# Surrogate-model predictions for possibly hypothetical materials

ML-DFT-r2SCAN gives a neutral Re vacancy (V_{Re}) in tetragonal CsReO4 (space group I4_1/a) (under rhenium-rich conditions) a defect formation energy of 10.16 eV.
ML-r2SCAN+rVV10 predicts that a neutral Te vacancy (V_{Te}) in BaMgZnTe3 (space group P1) (under tellurium-rich conditions) has a defect formation energy of 2.84 eV.
ML-DFT-r2SCAN predicts that a neutral Ir vacancy in Ti22Mn12AlIr3 (space group P4/nmm) (Ir-rich) has a defect formation energy of 3.58 eV.
ML-DFT-r2SCAN predicts that a neutral Ac vacancy (V_{Ac}) in AcMnTeO6 (space group P-1) (under actinium-rich conditions) has a defect formation energy of 11.72 eV.
ML-DFT-r2SCAN gives a neutral As vacancy in Sr5As2S2 (space group C2/m) (As-rich) a defect formation energy of 3.45 eV.
ML-DFT-r2SCAN gives a neutral Al vacancy (V_{Al}) in PaAlC2 (space group P3m1) (under aluminum-rich conditions) a defect formation energy of 3.44 eV.
ML-r2SCAN+rVV10 predicts that a neutral Te vacancy (V_{Te}) in RbBiCdTe3 (space group Cmcm) (under tellurium-rich conditions) has a defect formation energy of 1.74 eV.
ML-DFT-r2SCAN predicts that a neutral O vacancy (V_{O}) in ordered Hf0.75Ti0.25O2 (space group I-42m) (under oxygen-rich conditions) has a defect formation energy of 6.04 eV.